Estimated by a model fitted to DFT

1. Nb3S4 (10-10) (P63/m) on InSe (0001) (R3m): ML-estimated r²SCAN+rVV10 (remark: this method failed a lab check: work of separation) work of separation 0.74 J/m2
2. WC (10-11) (P-6m2) on TiSi (001) (Pnma): ML-estimated r²SCAN+rVV10 work of separation 3.73 J/m2